Estimates from a network trained on simulations for possibly hypothetical materials

We ran ML-HSE06+SOC on the ZnMgS (Zn fraction 0.0625)–InGaP (In fraction 0.375) heterointerface grown on Si0.59Ge0.41(001) and found that its predicted E_g(In0.375Ga0.625P) is 2.01 eV.

We ran ML-HSE06+SOC on the Si0.375Ge0.5625Sn0.0625–SiSn (Sn fraction 0.125) heterointerface grown on Si0.25Ge0.75(001) and found that its predicted E_g(Si0.875Sn0.125) is 0.77 eV.

We ran ML-HSE06+SOC on In0.3125Al0.6875As0.25Sb0.75/GaAs on InP(001) and found that its predicted E_g(GaAs) is 0.627 eV.

When the In0.75Al0.25As0.875Sb0.125–InGaP (In fraction 0.9375) heterointerface grown on InAs(001) is calculated with ML-HSE06+SOC, the predicted E_g(In0.9375Ga0.0625P) is 0.92 eV.

When the Si0.8125Ge0.0625Sn0.125–SiGe (Ge fraction 0.125) heterointerface grown on Ge(110) is calculated with ML-HSE06+SOC, the predicted E_g(Si0.875Ge0.125) is 0.83 eV.

When the InGaP (In fraction 0.5)–GaAsP (P fraction 0.5625) heterointerface grown on GaAs0.5625P0.4375(001) is calculated with ML-HSE06+SOC, the predicted E_g(GaAs0.4375P0.5625) is 1.99 eV.

When the AlGaSb (Al fraction 0.375)–In0.3125Al0.6875As0.125P0.875 heterointerface grown on AlAs0.25Sb0.75(001) is calculated with ML-HSE06+SOC, the predicted E_g(In0.3125Al0.6875As0.125P0.875) is 1.22 eV.

We ran ML-HSE06+SOC on the In0.4375Ga0.5625As0.0625P0.9375–GeSn (Sn fraction 0.09375) heterointerface grown on AlAs(001) and found that its predicted E_g(Ge0.90625Sn0.09375) is 0.368 eV.

When the AlAsSb (Sb fraction 0.1875)–In0.0625Al0.9375As0.125P0.875 heterointerface grown on GaAs(001) is calculated with ML-HSE06+SOC, the predicted E_g(In0.0625Al0.9375As0.125P0.875) is 1.91 eV.

When the AlGaAs (Al fraction 0.9375)–InAlAs (In fraction 0.25) heterointerface grown on GaAs(001) is calculated with ML-HSE06+SOC, the predicted E_g(In0.25Al0.75As) is 1.77 eV.

When the Ge–SiSn (Sn fraction 0.0625) heterointerface grown on GaAs(110) is calculated with ML-HSE06+SOC, the predicted E_g(Si0.9375Sn0.0625) is 0.85 eV.

We ran ML-HSE06+SOC on the InGaSb (In fraction 0.0625)–InAlSb (In fraction 0.6875) heterointerface grown on GaSb(110) and found that its predicted E_g(In0.6875Al0.3125Sb) is 0.619 eV.